Estimates for ideal, clean interfaces

* TiAlN2(001) [rock salt (100)]/InGaSb2(001) [zincblende (100)]: estimated r2SCAN+rVV10 (remark: this method failed a lab check: work of separation) work of separation W_sep 1.1 J m-2
* NdCd(100)/HoTe(100): estimated r2SCAN+rVV10 work of separation W_sep 1.3 J m-2
* ZrN(100)/ZrAl3(101): estimated r2SCAN+rVV10 work of separation W_sep 2.2 J m-2
* Si-terminated CoSi(111) with a CoAl(110) overlayer: estimated r2SCAN+rVV10 (remark: this method has passed no lab check, and failed one on pairs that react) work of separation W_sep 3.7 J m-2
* TiSi(001)/Cd(10-11): estimated r2SCAN+rVV10 work of separation W_sep 1.8 J m-2
* P4/mmm TiAl(001) on Fm-3m Co2MnSi(111): estimated r2SCAN+rVV10 work of separation W_sep 5.2 J m-2
* RbF(100)/SrHfO3(010): estimated r2SCAN+rVV10 work of separation W_sep 1.8 J m-2
* TaN(10-10) [P-6m2]/HfMo2(100): estimated r2SCAN+rVV10 work of separation W_sep 3.4 J m-2
* Ta2N(10-10)/Sb(0001): estimated r2SCAN+rVV10 work of separation W_sep 1.8 J m-2
* I41/amd YSi2(001) on I4/m Nb5Te4(110): estimated r2SCAN+rVV10 work of separation W_sep 1 J m-2
* ScTe(10-10)/Tb2O2Te(101): estimated r2SCAN+rVV10 (remark: this method failed a lab check: work of separation) work of separation W_sep 0.8 J m-2
* Ni3S2(21-31)/Mo3B2(201): estimated r2SCAN+rVV10 work of separation W_sep 2.6 J m-2
* Rh(100)/AgAlO2(10-10): estimated r2SCAN+rVV10 (remark: this method failed a lab check: work of separation) work of separation W_sep 1.8 J m-2
* Fm-3m Cs2PtCl6(110) on F-43m VFeSb(110): estimated r2SCAN+rVV10 work of separation W_sep 1.3 J m-2
* Sm(0001)/Ti2InN(0001): estimated r2SCAN+rVV10 work of separation W_sep 3.2 J m-2
* cubic CdS(110)/LaCuOSe(102): estimated r2SCAN+rVV10 work of separation W_sep 0.8 J m-2